Estimates from a network trained on simulations for real and hypothetical materials:

At the ML-r2SCAN level, a dilute Zr solute in Cu (Fm-3m) shows a solution energy relative to the elemental solute of 0.72 eV.
According to ML-r²SCAN+rVV10 with HSE06 band edges, rhodium(001)/yttrium tantalate (−111) has a Schottky barrier Φn of 2.27 eV.
At the ML-r2SCAN level, Sc6Ti3H4Ru2C2N3 (Cmm2) shows a heat of formation of -1.11 eV atom⁻¹.
At the ML-r²SCAN+rVV10 level, glassy Nb0.83Si0.13W0.04O2.46 (remark: a learned potential made the glass) shows a density of 3.90 g/cm³.